# Surrogate-model predictions for known or invented materials (not calculations)

Within ML-r²SCAN, caesium hexafluorotitanate (#225) is found to have a modulus of elasticity in shear of 6.6 GPa. Within ML-r2SCAN+rVV10, Y<sub>10</sub>FeCuBi<sub>4</sub>As (#10) is found to have an estimated electronic band gap of 0.00 eV. Within ML-r2SCAN+rVV10, amorphous Zr<sub>0.65</sub>Te<sub>0.35</sub>O<sub>2</sub> (remark: a learned potential made the glass) is found to have a formation energy of -2.75 eV/atom. Within ML-r2SCAN+rVV10 with HSE06 band edges, α-W(110) on a tetragonal SrTiN<sub>2</sub>(001) substrate (remark: this method failed a lab check) is found to have an n-type Schottky barrier height of 0.23 eV. Within ML-r²SCAN, BaAg<sub>2</sub>GeSeS<sub>3</sub> (#1) (remark: without LO-TO splitting) is found to have an ω<sub>max</sub>(Γ) of 383 1/cm. Within ML-r²SCAN, Eu<sub>4</sub>Bi<sub>2</sub>N(101) surface (#141) is found to have a surface energy γ of 0.69 J m-2. Within ML-r²SCAN, Rb<sub>3</sub>ReO<sub>5</sub> (#2) (remark: without LO-TO splitting) is found to have an ω<sub>max</sub>(Γ) of 894 1/cm. Sc<sub>2</sub>FeRu<sub>2</sub>Pd<sub>3</sub>B<sub>2</sub>(100) surface (#55) was studied in ML-r²SCAN, where its surface energy γ equals 2.20 J m-2.